Estimates for ideal, clean interfaces

At the estimated r2SCAN+rVV10 level, Cu(111) on a MoSi2(101) substrate (remark: this method has passed no lab check, and failed one on pairs that react) shows a work of separation of 3.5 J/m². According to estimated r2SCAN+rVV10, the In(110)/Ca2Ta2O7(100) interface (remark: this method failed a lab check: work of separation) has a work of separation of 0.8 J/m². At the estimated r2SCAN+rVV10 level, Pm-3m RuAl(110) on P4mm BaTiO3(210) (remark: this method failed a lab check: work of separation) shows a work of separation of 1.7 J/m². According to estimated r2SCAN+rVV10, the AuBr(001)/AgBr(100) interface has a work of separation of 0.4 J/m². At the estimated r2SCAN+rVV10 level, the Re(0001)/LaS(100) interface shows a work of separation of 2 J/m². At the estimated r2SCAN+rVV10 level, the BaTiF6(01-12)/rhombohedral Ga2O3(10-11) interface shows a work of separation of 0.7 J/m². According to estimated r2SCAN+rVV10, P63/mmc NiAs(10-10) on R-3 ZnTiO3(10-14) (remark: this method failed a lab check: work of separation) has a work of separation of 0.5 J/m². According to estimated r2SCAN+rVV10, Pnma Nb2C(100) on Fm-3m NdTe(100) has a work of separation of 2 J/m². According to estimated r2SCAN+rVV10, the Co2Al9(001)/NaF(100) interface (remark: this method failed a lab check: work of separation) has a work of separation of 0.8 J/m². According to estimated r2SCAN+rVV10, the Ta2AlC(0001)/Ti8C5(0001) interface has a work of separation of 6.3 J/m². At the estimated r2SCAN+rVV10 level, the Ca2Ta2O7(110)/Cu3VS4(110) interface shows a work of separation of 0.7 J/m². According to estimated r2SCAN+rVV10, the Nb5Se4(110)/HfSiS(001) interface has a work of separation of 0.7 J/m².